Calculated results with some random noise added

anatase TiO2, vacancy–vacancy defect pair (V(Ti)–V(O))
functional: approximate HSE06 hybrid DFT
remark: the host may rearrange around v_O–v_Ti(+1); the host may rearrange around v_Ti(-1)
binding energy (positive if they attract) (v_O(+2) + v_Ti(-1) → v_O–v_Ti(+1)): 1.52 eV

baddeleyite-type HfO2, F–Mg defect pair (F(i)–Mg(Hf))
functional: approximate HSE06 hybrid DFT
remark: Mg_Hf–F_i(-1) can rearrange into a lower defect; Mg_Hf–F_i can rearrange into a lower defect; F_i can rearrange into a lower defect
binding energy (positive if they attract) (Mg_Hf(0) + F_i(-1) → Mg_Hf–F_i(-1)): 1.4 eV

wurtzite GaN, N–In defect pair (N(i)–In(Ga))
functional: approximate HSE06 hybrid DFT
binding energy (positive if they attract) (In_Ga(0) + N_i(0) → In_Ga–N_i(0)): 0.04 eV

molybdenite (MoS2) [P63/mmc, hexagonal], vacancy–Cl defect pair (V(S)–Cl(S))
functional: approximate HSE06 hybrid DFT
binding energy (positive if they attract) (Cl_S(+1) + v_S(-1) → Cl_S–v_S(0)): 0.35 eV

CuAu-I ordered In0.5Ga0.5As, vacancy–Be defect pair (V(In)–Be(Ga)), long-range-ordered alloy
functional: approximate HSE06 hybrid DFT
remark: Be_Ga–v_In(0) can rearrange into a lower defect; the host may rearrange around Be_Ga–v_In(0); Be_Ga–v_In can rearrange into a lower defect; v_In can rearrange into a lower defect
binding energy (positive if they attract) (between neutral defects): 0.37 eV

β-Si3N4, C–B defect pair (C(Si)–B(Si))
functional: approximate HSE06 hybrid DFT
binding energy (positive if they attract) (B_Si(-1) + C_Si(0) → B_Si–C_Si(-1)): 0.18 eV

alpha-quartz SiO2, F–Al defect pair (F(i)–Al(Si))
functional: approximate HSE06 hybrid DFT
remark: Al_Si–F_i can rearrange into a lower defect; F_i(+1) can rearrange into a lower defect; F_i can rearrange into a lower defect
binding energy (positive if they attract) (Al_Si(0) + F_i(+1) → Al_Si–F_i(+1)): 0.53 eV

HfSiO4 [I41/amd, tetragonal], H–F defect pair (H(i)–F(O))
functional: approximate HSE06 hybrid DFT
remark: some electrons of F_O–H_i(-4) may be the host's own; the host may rearrange around F_O(-1)
binding energy (positive if they attract) (F_O(-1) + H_i(-1) + 2 e⁻ → F_O–H_i(-4)): 0.28 eV

4H-SiC [P63mc], S on C's site next to S on C's site
functional: approximate HSE06 hybrid DFT
remark: S_C–S_C(+4) may not be converged
binding energy (positive if they attract) (Fermi level at mid-gap): -1.78 eV

B4 ZnO, Cu–Al defect pair (Cu(Zn)–Al(Zn))
functional: approximate HSE06 hybrid DFT
binding energy (positive if they attract) (Al_Zn(+1) + Cu_Zn(0) + e⁻ → Al_Zn–Cu_Zn(0)): 0.28 eV

HfZrO4 [Pc], W on Hf's site next to a vacancy of Zr, an ordered alloy
functional: approximate HSE06 hybrid DFT
remark: v_Zr can rearrange into a lower defect; a level of W_Hf–v_Zr may be missing
binding energy (positive if they attract) (W_Hf(+2) + v_Zr(-4) → W_Hf–v_Zr(-2)): 1.5 eV

bixbyite In2O3, vacancy–Hf defect pair (V(In)–Hf(In))
functional: approximate HSE06 hybrid DFT
remark: Hf_In–v_In(+2) can rearrange into a lower defect; the host may rearrange around Hf_In–v_In(+2); the host may rearrange around v_In(+1)
binding energy (positive if they attract) (Hf_In(+1) + v_In(+1) → Hf_In–v_In(+2)): -0.12 eV

monoclinic ZrO2 [P21/c], N on O's site next to Sc on Zr's site
functional: approximate HSE06 hybrid DFT
remark: the host may rearrange around N_O(+3)
binding energy (positive if they attract) (N_O(+3) + Sc_Zr(-1) → N_O–Sc_Zr(+2)): 1.2 eV